Estimates, from a fitted model

Columns: ML-estimated Debye characteristic temperature [K]; ML-estimated Young's modulus [GPa]; ML-estimated highest zone-centre phonon frequency [cm⁻¹]
HoLaOS2 290, 100, 475
HfO7P2 490, 140, 1296
CoLaNi 200, 66, 237
Ag3KO12Ru4 380, 140, 654
Cu2EuSn2 220, 73, 202
Sr2LaIrO6 360, 120, 700
Ba2Al3(SbO)2 260, 79, 546
La3Sb4Pt3 220, 100, 178